Crystal, Space group, System, Functional, Isotopically pure lattice thermal conductivity [W/(m K)]
SrNiF4, "P4/mmm, No. 123", T = 300 K, ML-DFT-r2SCAN, 4.9
SrMnF6, "R-3, No. 148", T = 300 K, ML-r2SCAN+U, 1.03
CsLaTiS3O, P1, at 300 K, ML-DFT-r2SCAN, 1.17
Sn2P2Se6, "Pbam, No. 55", T = 300 K, ML-r2SCAN+rVV10, 0.56